Neural-network predictions

Crystal & Space group & Method & Electron effective mass [mₑ] \\
\hline
HgRbScTe$_3$ & Cmcm & ML-r2SCAN+rVV10 & 0.63 \\
Mg5(BO3)3F & Pnma & ML-r²SCAN & 0.51 \\
MoO$_6$Sn$_2$ & P321 & ML-r2SCAN+U & 0.59 \\
BiNa$_2$O$_2$S$_2$Y & P4mm & ML-r²SCAN & 0.32 \\
BiS$_6$Sc$_2$Tl$_3$ & C2/m & ML-r²SCAN & 0.39 \\
C$_{14}$H$_8$K$_2$N$_6$O & C2/c & ML-r2SCAN+rVV10 & 6.7 \\
AgLa$_3$O$_4$ & Pbca & ML-r²SCAN & 0.81 \\
InO$_7$SbY$_2$ & Imma & ML-r²SCAN & 0.40 \\
Cs3K3Ag6P4 & Cmme & ML-r2SCAN+rVV10 & 0.43 \\
F$_4$GeS & P2$_1$3 & ML-r2SCAN+U & 3.7 \\
B$_2$O$_5$Zn$_2$ & P$\bar{1}$ & ML-r²SCAN & 0.47 \\
BaAs2O6 & I23 & ML-r²SCAN & 0.45 \\
As$_{12}$Sn$_3$Sr$_{14}$ & R3 & ML-r2SCAN+rVV10 & 2.50 \\
SSc$_2$Se$_2$ & Immm & ML-r²SCAN & 0.50 \\
GeLi$_2$S$_2$Se & Cmc2$_1$ & ML-r²SCAN & 0.78 \\
RaNi3(CO3)4 & R32 & ML-r2SCAN+U & 7.6 \\
Cs$_2$O$_6$Te$_2$ & P6$_3$mc & ML-r²SCAN & 0.56 \\
Mo$_2$Te$_6$W & Cm & ML-r2SCAN+rVV10 & 0.83 \\
C5H5Br5O & P21/c & ML-r2SCAN+rVV10 & 3.8 \\
CaF$_2$H$_2$Rb$_2$ & I4/mmm & ML-r²SCAN & 0.70 \\
YAsO4 & I41/amd & ML-r²SCAN & 0.51 \\
Co$_2$CrO$_9$Sr$_3$ & P1 & ML-r2SCAN+U & 6.0 \\
Hg$_2$Sb$_2$O$_7$ (mercury pyroantimonate) & C2/c & ML-r²SCAN & 0.210 \\
Br$_2$Pb$_2$Se & P$\bar{3}$m1 & ML-r2SCAN+rVV10 & 0.31 \\
As$_4$CuF$_4$O$_7$ & Ima2 & ML-r²SCAN & 17.9 \\
Lu$_6$Mo$_3$O$_{37}$STe$_9$ & P3m1 & ML-r2SCAN+rVV10 & 4.5 \\
C$_8$H$_{16}$O$_5$Sn & C2/c & ML-r2SCAN+rVV10 & 3.1 \\
BaBr$_2$·6H$_2$O & P321 & ML-r2SCAN+rVV10 & 0.41 \\
As$_2$LaLi$_2$Rb & P$\bar{3}$m1 & ML-r²SCAN & 0.73 \\
AsK$_2$LiO$_4$ & C2/m & ML-r²SCAN & 0.52 \\
GaK$_3$O$_6$Rh$_2$ & C2/m & ML-r²SCAN & 2.05 \\
BBa$_2$N$_3$Sr & P4/mmm & ML-r²SCAN & 0.45 \\